Machine-learning estimates, not calculations

Within surrogate HSE06, a single Li interstitial next to La occupying one Al site in θ-Al2O3 (remark: shallow levels aren't counted) is found to have a +2/+1 charge-state transition energy above the VBM of 0.26 eV. Nb on Hf's site next to Si on O's site in monoclinic HfO2 was studied in surrogate HSE06 (remark: shallow levels aren't counted), where its +7/+5 level, VBM-referenced equals 1.75 eV. Within ML-estimated HSE06, Mo on Zr's site next to Zn on Zr's site in monoclinic ZrO2 (remark: shallow levels aren't counted) is found to have a transition level above valence band (+3/+2) of 0.2 eV. Within estimated HSE06, the Cl_C-Ti_Si complex in 3C-SiC [F-43m] (remark: shallow levels aren't counted) is found to have a +3/+2 level relative to the VBM of 1.35 eV. Interstitial N next to interstitial vanadium (V, which isn't a vacancy) in beta-Ga2O3 [C2/m] was studied in estimated hybrid DFT (HSE06) (remark: shallow levels aren't counted), where its transition level above valence band (+1/0) equals 3.69 eV. A C_P substitution paired with substitutional W on the In sublattice in zinc-blende InP was studied in surrogate HSE06 (remark: shallow levels aren't counted), where its +1/0 level relative to the VBM equals 1.04 eV. Within ML-estimated HSE06, a complex of scandium in place of one tin atom and strontium on the tin site in litharge-type SnO (remark: shallow levels aren't counted) is found to have a transition level above valence band (+1/-1) of 0.32 eV. Substitutional Lu on the Si sublattice next to interstitial Li in β-Si3N4 was studied in ML-predicted HSE06 (remark: shallow levels aren't counted), where its ε(+1/0) above the valence band maximum equals 0.34 eV. Within ML-HSE06, the Ag_B-Y_B pair in cubic BAs [F-43m] (remark: shallow levels aren't counted) is found to have an energy of the -1/-2 transition above the valence band top of 1.31 eV. Within ML-predicted HSE06, the La_Ca-Co_i pair in fluorite CaF2 (remark: shallow levels aren't counted) is found to have a thermodynamic charge transition level (+3/+2) from the valence band of 3.36 eV. A single Fe atom replacing Si next to Ca at a site normally held by Si in alpha-quartz SiO2 was studied in ML-estimated HSE06 (remark: shallow levels aren't counted), where its transition level above valence band (+1/0) equals 0.98 eV. As on Hf's site next to a vacancy of O in HfZrO4 [Pc] (an ordered alloy) was studied in surrogate HSE06 (remark: shallow levels aren't counted), where its E(+3/+1) − E_VBM equals 2.92 eV. Within estimated HSE06, Te occupying one C site immediately neighbouring a single O atom replacing C in C [Fd-3m] (remark: shallow levels aren't counted) is found to have a position of the 0/-1 level above the VBM of 4.02 eV. Cd on In's site next to interstitial F in bixbyite In2O3 [Ia-3] was studied in surrogate HSE06 (remark: shallow levels aren't counted), where its E(-1/-2) − E_VBM equals 1.54 eV. An extra, interstitial Co atom next to interstitial H in BN [F-43m] was studied in ML-estimated HSE06 (remark: shallow levels aren't counted), where its ε(+1/0) above the valence band maximum equals 3.26 eV. Within surrogate HSE06, substitutional Sc on the Ti sublattice beside substitutional K on the Ti sublattice in antiferrodistortive SrTiO3 (remark: shallow levels aren't counted) is found to have a -2/-4 thermodynamic level (from VBM) of 1.56 eV.